Ca3LaCo4N4 (P-1) by ML-r2SCANh → energy of formation -0.72 eV per atom
Cu5O7 (C2/m, monoclinic), (10-2) surface plane by ML-r2SCAN+rVV10 → work function 6.51 eV
CoGaO3 (Pnma) by ML-r2SCAN+U → mean electron mass 1.57 electron masses
CoNbTa6Si9As4 (Pnma, orthorhombic) by ML-DFT (r2SCAN) → bulk modulus 183 GPa
Sn3Ga3Tl6MgCs6 (P-1, triclinic) by ML-DFT (r2SCAN) → predicted band gap 0.35 eV
monolayer ZrNCl on TaSe2 by ML-r2SCAN+rVV10 with HSE06 band edges (remark: this method failed a lab check) → electron barrier 0.99 eV
amorphous Sn41Zn37In14Sb8 oxide by ML-r2SCAN+rVV10 (remark: a learned potential made the glass) → Young's modulus 114 GPa
monolayer SnSe on Mg(10-10) by ML-r2SCAN+rVV10 with HSE06 band edges (remark: this method failed a lab check) → electron barrier 0.37 eV
BaMg2As2 (0001) with an Ag (100) overlayer, lattice match 3 by ML-r2SCAN+rVV10 (remark: this method failed a lab check) → work of separation 1.19 J/m²
amorphous As0.74Ge0.18S0.08 by ML-hybrid DFT (HSE06) (remark: a learned potential made the glass) → predicted gap without tail states 1.70 eV
TiGd2O5 (Pnma, orthorhombic), (110) surface plane by an ML model of the study of adsorption in HSE06+D4 (starting from r2SCAN's structures) → adsorption energy of S by HSE06+D4 0.54 eV
ordered Sn0.5Ge0.5S (P2_1/c, monoclinic), temperature: 300 by ML-r2SCAN+rVV10 → mean lattice thermal conductivity with one isotope of each element at 300 K by the Boltzmann equation in r2SCAN 2.11 W/(m K)
amorphous hafnium-zirconium-boron (70 at.% Hf, 10 at.% Zr and 20 at.% B) by ML-DFT (r2SCAN) (remark: a learned potential made the glass; the modulus is about 15% above a fully relaxed glass's) → Young's modulus 109 GPa
Rb2PdF6 (Fm-3m) by ML-hybrid DFT (HSE06) → electronic permittivity 2.18
KBaSrAlO4 (Pnma), temperature: 300 by ML-r2SCAN+rVV10 → mean lattice thermal conductivity with one isotope of each element at 300 K by the Boltzmann equation in r2SCAN 1.94 W/(m K)
InScBa2Te5 (Cmc2_1, orthorhombic) by ML-r2SCAN+rVV10 → hole mass 0.75 m_e
ScCo in contact with HfSiO4 by ML-DFT (r2SCAN) (remark: a learned potential made the glass) → unrelaxed work of separation 2.59 J/m²
ordered GeS0.875Se0.125 (R3m, rhombohedral) by ML-r2SCAN and r2SCAN+rVV10 → static permittivity 17.3
WCaKF8 (I-4, tetragonal) by ML-hybrid DFT (HSE06) → predicted band gap 2.53 eV
GaAsO3 (R3c, rhombohedral), (11-20) surface plane by ML-DFT (r2SCAN) → surface energy 0.72 J/m²
MoB2 (10-14) on SrTa2O6 (001) by ML-r2SCAN+rVV10 with HSE06 band edges (remark: this method failed a lab check) → electron barrier 0.70 eV
Cu2XeF10 (P-1, triclinic), (001) surface plane, from the bulk band edges by ML-r2SCAN+U+rVV10 → ionization potential 9.06 eV
amorphous Fe0.43Co0.26Y0.26B0.05 by ML-DFT (r2SCAN) (remark: a learned potential made the glass) → density 6.40 g/cm³
Mo3Al6NbUCsO21 (P-1, triclinic), point defect O_i, in the growth that favours it most by ML-r2SCAN with HSE06 band edges (remark: further charges may be stable) → formation energy with Fermi level in mid gap 1.99 eV